Surrogate-model predictions

| formula | space group | case | method | migration barrier [eV] |
|---|---|---|---|---|
| zinc-blende ZnS | No. 216 | vacancy-mediated Zr diffusion on the Zn sublattice, -1 charge state | ML-predicted HSE06 | 1.65 |
| BeO | P63mc | Hf migration by the vacancy mechanism, wurtzite, on Be's site, paired with a vacancy of Be, charge -2 | surrogate HSE06 | 2.47 |
| θ-Al2O3 | No. 12 | Pd_i diffusion, +1 charge state | ML-r²SCAN | 0.36 |
| diamond-cubic Ge | No. 227 | vacancy-mediated Cd diffusion on the Ge sublattice, -2 charge state | ML-estimated r²SCAN | 1.19 |